This document contains no calculations or measurements, only machine-learned estimates of what each named method would give. Some random noise has been added.

ML-HSE binding energy (positive if they attract) (between neutral defects) for Hf_Zn–O_S in zinc-blende ZnS (#216): 2.0 eV.
Within ML-HSE, the E<sub>b</sub> for neutral defects (energy released on pairing) for a nearest-neighbor Au<sub>i</sub>–Zr<sub>i</sub> pair in germanium (Ge) comes to 1.4 eV.
Entry for an arsenic atom occupying a lanthanum lattice site adjacent to lithium in an interstitial position in hexagonal La2O3 (#164): ML-HSE association energy (neutral pair from neutral constituents, energy released on pairing) = 2.19 eV.
What does ML-HSE give for the E_bind (neutral pair from neutral constituents, > 0 is attractive) of the Wᵢ-V(O) associate in rhombohedral perovskite lanthanum aluminium oxide? 3.3 eV.
